Neural-network predictions for possibly hypothetical materials (not simulated directly):

Calculations on Nd2Au4Ga3Bi (P-4m2) with ML-r²SCAN yield a reflectance (450 nm) of 51.8 %. With ML-r²SCAN, we obtain for Li6Nb2IrS5O5 (Cmcm) a reflectance (450 nm) of 24.0 %. Calculations on Hf2VTm (P21/m) with ML-r²SCAN yield a reflectance (450 nm) of 50.3 %. Calculations on Ta3Ir2Si2 (R3m) with ML-r²SCAN yield a reflectance (450 nm) of 51.2 %. Calculations on Mg7TiPd4Rh4 (Pmm2) with ML-r²SCAN yield a reflectance (450 nm) of 53.8 %. Calculations on Ni2Pd3SrSn2 (P3m1) with ML-r²SCAN yield a reflectance (450 nm) of 45.1 %. With ML-r²SCAN, we obtain for Y3CrSi5Ag2Mo (Cmmm) a reflectance (450 nm) of 48.1 %. With ML-r²SCAN, we obtain for Ca2LaBa9 (R-3m) a reflectance (450 nm) of 55.2 %. With ML-r²SCAN, we obtain for SrMg2PtC (I4mm) a reflectance (450 nm) of 45.5 %. Calculations on Pt2HfGa (P4/mmm) with ML-r²SCAN yield a reflectance (450 nm) of 45.3 %. Calculations on LaV2FePN2 (Pmn21) with ML-r²SCAN yield a reflectance (450 nm) of 46.7 %. With ML-r²SCAN, we obtain for Pt2Pd4ZnSe3 (Cmmm) a reflectance (450 nm) of 50.8 %.